Values estimated by a neural network (not simulated directly)

K8Tm8Hf7TiSe32 (space group P2/c) by ML-HSE06 hybrid DFT (remark: 4f levels left out) → predicted band gap 1.65 eV
monoclinic Mo3Li3Cs5P2O18 (space group C2, no. 5), at 300 K by ML-r2SCAN meta-GGA → lattice thermal conductivity without isotope scattering 0.50 W/m-K
Zn2SeS (space group P-4m2), S on Se's site, in the growth that favours it most by ML-r2SCAN with HSE06 band edges (remark: further charges may be stable) → defect formation energy at mid-gap -0.03 eV
LaSi/GaN (0001) stack by ML-r2SCAN meta-GGA → interfacial energy γ 0.74 J/m2